Machine-learning estimates for real and hypothetical materials (not calculations):

## InTa3Se6 in P-62m, No. 189
ML-r2SCAN results
L*: 63